Machine-learning estimates, not calculations

| compound | method | remark | interfacial work of separation [J m-2] |
|---|---|---|---|
| P63/mmc Be(0001)/Pm-3m SrTl(111) | ML-r2SCAN+rVV10 | - | 1.75 |
| TiN(001)/Al-terminated LiAlO2(101) | ML-r2SCAN+rVV10 | this method failed a lab check: a work of adhesion's change between two substrates | 1.24 |